Machine-learning estimates for materials that may not exist (not calculations)

ML-r²SCAN gives HfPd on amorphous HfO2 with 4.5 O/nm² between them (remark: a learned potential made the glass; this method failed a lab check) an effective work function of 3.73 eV.
ML-r²SCAN gives the stannite Ag2ZnGeS4 (111) surface (from the bulk band edges) an ionization energy of 5.85 eV.
ML-r²SCAN gives CsScSe2 in No. 166 a bulk modulus of 43.2 GPa.
ML-r2SCAN+rVV10 predicts that the SnBr2 (0001) surface in No. 164 has a surface energy of 0.10 J/m2.
ML-r2SCAN+rVV10 gives Al(001)/orthorhombic perovskite-type YAlO3(001) (remark: this method failed a lab check) a work of separation of 1.37 J/m².
ML-r2SCAN with HSE06 band edges gives interstitial O in C7H7BrO2 in P21 (in the growth that favours it most) (remark: further charges may be stable) a formation energy with Fermi level in mid gap of 1.63 eV.
ML-r²SCAN gives CaZrTi2O7 in No. 5 (remark: without LO-TO splitting) a top optical phonon of 865 cm-1.
ML-PBEsol+SOC gives Hf5AgSn8Bi9 in R-3m a phonon-limited resistivity at 300 K of 53 μΩ cm.
ML-r²SCAN predicts that TlPrS3 in No. 11 has a mean lattice thermal conductivity with one isotope of each element at 300 K by the Boltzmann equation in r2SCAN of 1.05 W/(m K).
ML-r2SCAN and r2SCAN+rVV10 predicts that Ag2SiS3 in No. 36 has an electronic permittivity of 6.17.
ML-r2SCAN+rVV10 predicts that amorphous Ta55Ti26Lu19 oxide (remark: a learned potential made the glass) has a Young's modulus of 100 GPa.
ML-r²SCAN gives PdAu4In2 in No. 65 a shear modulus of 25.1 GPa.